# Learned estimates of DFT results for real and hypothetical materials

- Ca2Zn3InMg4 (P-4m2, tetragonal): ML-r²SCAN imaginary dielectric function ε2 (interband only) at 0.5 eV 84
- CaAcGe3 (Cmcm, orthorhombic): ML-r²SCAN imaginary dielectric function ε2 (interband only) at 0.5 eV 42.2